Crystal & Symmetry & System & Method & Remark & Result \\
\hline
BiZr2 & I4/mmm & - & ML-r²SCAN & - & average linear thermal expansion coefficient at room temperature 9.3 ppm/°C \\
Sn4Ba & I4/mmm & - & ML-r²SCAN & - & Drude plasma energy ħΩ_p 5.52 eV \\
In2Tl6Ti5Te8Se3 & C2/m & - & ML-HSE & - & estimated band gap E_g 0.12 eV \\
Zr0.7Be0.3O1.24N0.31 in contact with gallium nitride & - & - & ML-r2SCAN with hybrid band edges & a learned potential made the glass; this method failed a lab check & conduction-band offset ΔE_c (Zr0.7Be0.3O1.24N0.31 relative to GaN) 1.00 eV \\
C18H8S6 & P21/c & - & ML-r2SCAN+rVV10 & - & electron effective mass m* 4.4 m0 \\
TlAg3F6 & Pm & - & ML-r2SCAN+rVV10, averaged at 300 K & - & average hole effective mass 7.3 m0 \\
diplatinum silicide (100) covered by lithium bromide (100) & - & - & ML-r2SCAN+rVV10 & this method failed a lab check & ideal work of separation 0.54 J m-2 \\
(2 0 -1) Dy3Te2O2 surface & Pm & - & ML-r2SCAN+rVV10 & - & surface energy 0.81 J m-2 \\
ThCu2P2(0001) covered by BST50(110) [perovskite (100)] & - & - & ML-r2SCAN+rVV10 & this method failed a lab check & ideal work of separation 0.98 J m-2 \\
InAlP2(001)/gold diantimonide interface & - & - & ML-r2SCAN with HSE06 band edges & this method failed a lab check & E_c − E_F at the interface 1.24 eV \\
cobalt containing dissolved fluorine at 500 kelvin & - & - & ML-r²SCAN & - & free energy of grain boundary segregation -1.31 eV \\
non-crystalline Si33S32Ge23Ga12 & - & - & ML-r2SCAN+D3 & a learned potential made the glass & ΔE_f -0.28 eV atom⁻¹ \\
CoBe & Pm-3m & (110) surface & ML-r²SCAN & - & electron work function 4.97 eV \\
GaInZnS4 & I-4 & 300 K & ML-r²SCAN & - & κ_L (isotopically pure) 10.4 W/m-K \\
Ag2Cd3P10 & R3m & (10-11) surface & ML-r2SCAN+rVV10 & - & surface energy 0.79 J m-2 \\
thallium tin trichloride & Pm-3m & - & ML-r2SCAN+rVV10 and HSE06 & - & ε_∞ 5.02 \\